Machine-learning estimates for real and hypothetical materials (not first-principles results).

We ran ML-r²SCAN+rVV10 on Sb13Se19Si38Te30 glass (remark: a learned potential made the glass) and found that its energy of formation is -0.05 eV per atom. We ran ML-r²SCAN+rVV10 on amorphous Al70Sr13Zr8Sb9 oxide (remark: a learned potential made the glass) and found that its energy of formation is -3.09 eV per atom. When Si0.67Zr0.18Ca0.15O1.85 glass is calculated with ML-r²SCAN+rVV10 (remark: a learned potential made the glass), the energy of formation is -3.15 eV per atom. We ran ML-r²SCAN+rVV10 on Ba0.33Hf0.32Zr0.23Y0.12OxNy glass (N/(N+O) = 0.5) (remark: a learned potential made the glass) and found that its energy of formation is -2.47 eV per atom. We ran ML-r²SCAN+rVV10 on Ge12Sb29Se36Te23 glass (remark: a learned potential made the glass) and found that its energy of formation is -0.10 eV per atom. We ran ML-r²SCAN+rVV10 on amorphous Ge52As18Se30 (remark: a learned potential made the glass) and found that its energy of formation is 0.00 eV per atom. We ran ML-r²SCAN+rVV10 on In0.79Ga0.14Si0.07O1.535 glass (remark: a learned potential made the glass) and found that its energy of formation is -1.91 eV per atom. When Zn0.42Te0.27Sr0.21Al0.1O1.32 glass is calculated with ML-r²SCAN+rVV10 (remark: a learned potential made the glass), the energy of formation is -1.99 eV per atom. When Si0.81Al0.19OxNy glass (N/(N+O) = 0.76) is calculated with ML-r²SCAN+rVV10 (remark: a learned potential made the glass), the energy of formation is -1.52 eV per atom. When B6Fe73W12Zr9 glass is calculated with ML-r2SCAN meta-GGA (remark: a learned potential made the glass), the energy of formation is 0.16 eV per atom. We ran ML-r2SCAN meta-GGA on Hf22Nb7Pt71 glass (remark: a learned potential made the glass) and found that its energy of formation is -0.86 eV per atom. We ran ML-r²SCAN+rVV10 on amorphous Sb25Ag8Se67 (remark: a learned potential made the glass) and found that its energy of formation is -0.07 eV per atom. When amorphous Cu73Nb27 is calculated with ML-r2SCAN meta-GGA (remark: a learned potential made the glass), the energy of formation is 0.14 eV per atom. When Ta0.49W0.45Al0.06O2.665 glass is calculated with ML-r²SCAN+rVV10 (remark: a learned potential made the glass), the energy of formation is -2.63 eV per atom. We ran ML-r²SCAN+rVV10 on Al0.46Mg0.35Ti0.15Hf0.04O1.42 glass (remark: a learned potential made the glass) and found that its energy of formation is -3.19 eV per atom. We ran ML-r²SCAN+rVV10 on Sn0.45Si0.44In0.11O1.945 glass (remark: a learned potential made the glass) and found that its energy of formation is -2.23 eV per atom. We ran ML-r²SCAN+rVV10 on Nb0.41Hf0.3Si0.24Zr0.05OxNy glass (N/(N+O) = 0.6) (remark: a learned potential made the glass) and found that its energy of formation is -2.04 eV per atom. We ran ML-r²SCAN+rVV10 on amorphous Si94Y3Zr3 oxide (remark: a learned potential made the glass) and found that its energy of formation is -3.01 eV per atom. When amorphous Zn54Pt29W17 oxide is calculated with ML-r²SCAN+rVV10 (remark: a learned potential made the glass), the energy of formation is -1.72 eV per atom. We ran ML-r²SCAN+rVV10 on amorphous Fe74Zr18Al8 oxide (remark: a learned potential made the glass) and found that its energy of formation is -2.53 eV per atom. We ran ML-r²SCAN+rVV10 on amorphous Sb53Ge26Zn21 oxide (remark: a learned potential made the glass) and found that its energy of formation is -1.56 eV per atom. We ran ML-r2SCAN meta-GGA on B37Co49W14 glass (remark: a learned potential made the glass) and found that its energy of formation is -0.01 eV per atom. When Al0.37La0.33Hf0.3OxNy glass (N/(N+O) = 0.2) is calculated with ML-r²SCAN+rVV10 (remark: a learned potential made the glass), the energy of formation is -3.13 eV per atom. When Al21As23Te56 glass is calculated with ML-r²SCAN+rVV10 (remark: a learned potential made the glass), the energy of formation is -0.15 eV per atom.